{"compound": "WAg2S4 (102) surface", "space_group": "I-42m", "system": "from the bulk band edges", "method": "ML-r2SCAN meta-GGA", "ionization potential [eV]": 5.83}
{"compound": "Ga4Cu4Zr3", "space_group": "Immm", "method": "ML-r2SCAN meta-GGA", "plasma frequency [eV]": 3.26}
{"compound": "Mn3Cu3O8 (210) surface", "space_group": "P4_332", "system": "from the bulk band edges", "method": "ML-HSE06 hybrid DFT", "ionization potential [eV]": 6.04}
{"compound": "Rh(110) contact to 1L PtSe2", "method": "ML-r²SCAN+rVV10 with HSE06 band edges", "remark": "this method failed a lab check", "electron barrier [eV]": 1.09}
{"compound": "ZnAs2", "space_group": "P4_32_12", "system": "N substitutional on As, in the growth regime where the defect forms most readily", "method": "ML-r²SCAN with HSE06 band edges", "remark": "further charges may be stable", "formation energy with Fermi level in mid gap [eV]": 2.14}
{"compound": "Sn(100)/NbSi2(11−21) interface", "method": "ML-r²SCAN+rVV10", "remark": "this method failed a lab check", "work of separation [J/m²]": 1.74}
{"compound": "Th5Y2S7 (001) surface", "space_group": "I4/mmm", "method": "ML-r²SCAN+rVV10", "work function [eV]": 2.31}
{"compound": "MgH2(110) [P4_2/mnm] covered by BaSe(100) [Fm-3m], coincidence cell 2", "method": "ML-r²SCAN+rVV10 with HSE06 band edges", "valence offset (film less substrate) [eV]": 1.48}
{"compound": "Sn(SeO3)2", "space_group": "P21/c", "system": "O vacancy, in the growth that favours it most", "method": "ML-r²SCAN+rVV10 with HSE06 band edges", "remark": "further charges may be stable", "formation energy with Fermi level in mid gap [eV]": 1.73}
{"compound": "Y2TeSe2", "space_group": "Immm", "system": "P substitutional on Se", "method": "ML-r²SCAN with HSE06 band edges", "remark": "further charges may be stable", "transition level above valence band (0/-1) [eV]": 0.46}
{"compound": "NbCdF7", "space_group": "P2_1/m", "method": "ML-r2SCAN meta-GGA", "bulk modulus [GPa]": 41.4}
{"compound": "SiO2 (0001) surface", "space_group": "P3_121", "method": "ML-r2SCAN meta-GGA", "ionization potential [eV]": 8.82}
{"compound": "a-Al2O3 with a largely disordered Zn3Ca metal gate", "method": "ML-r2SCAN meta-GGA", "remark": "a learned potential made the glass; this method failed a lab check", "effective work function [eV]": 3.40}
{"compound": "amorphous Sr57Si32Ta11 oxide", "method": "ML-r2SCAN meta-GGA", "remark": "a learned potential made the glass", "estimated gap with tail states [eV]": 4.08}
{"compound": "WN/Si(110) interface", "method": "ML-r²SCAN with HSE06 band edges", "remark": "this method failed a lab check", "electron barrier [eV]": 0.31}
{"compound": "Rh2P on diamond(001)", "method": "ML-r²SCAN with HSE06 band edges", "remark": "this method failed a lab check", "electron barrier [eV]": 4.50}